Estimates, from a fitted model

The ML-estimated static dielectric constant ε(0) of NaHg2BO3 is roughly 9.
Properties of Ba3NiP2O9
ML-estimated static relative permittivity: 18.7